Compound; Space group; Case; Functional; Remark; Result
CaZn2; Imma, no. 74; (011)-oriented surface; ML-r²SCAN; -; electron work function 2.75 eV
CaFe4Ru5; P4/mmm, no. 123; -; ML-r²SCAN; -; plasma energy ħω_p 3.59 eV
Mg2PdSn; Pmmn; (021) surface; ML-r²SCAN; -; electron work function 3.88 eV
Ta2O5(110) with a La(001) overlayer; -; -; ML-r2SCAN+rVV10; this method failed a lab check; interfacial work of separation 2.28 J m-2
Sr solute in Cu at 400 K; -; -; ML-r²SCAN; -; ΔG_seg at grain boundaries -2.00 eV
melt-quenched amorphous As0.18Sb0.05Te0.59Se0.18; -; -; an ML model of a learned potential; -; mass per unit volume 5.41 g/cm3
ordered Y2Al2.4In1.6Se3.6S5.4; P1, no. 1; yttrium-on-aluminum antisite, growth conditions giving the lowest defect formation energy; ML-r2SCAN with HSE06 band edges; further charges may be stable; defect formation energy with E_F halfway between the VBM and CBM 1.05 eV
HgPSe2S; P-1, no. 2; -; ML-r2SCAN+rVV10; -; bulk elastic modulus 22.4 GPa
Dy7Cr7W2N15; P-3, no. 147; -; ML-r²SCAN; -; formation enthalpy -1.23 eV/atom
Al3Sc(111) on SrMoO3(110) (cubic perovskite structure); -; -; ML-r2SCAN+rVV10; this method failed a lab check; interfacial work of separation 2.01 J m-2
Gd9ZrMn2Al3S21; C2, no. 5; -; ML-r²SCAN; -; predicted VBM–CBM gap 0.38 eV
In0.1875Al0.125Ga0.6875As0.875Sb0.125/In0.1875Al0.625Ga0.1875P on InP(001); -; -; ML-HSE06 + spin-orbit coupling; this method failed a lab check; hole barrier from In0.1875Al0.125Ga0.6875As0.875Sb0.125 into In0.1875Al0.625Ga0.1875P 0.60 eV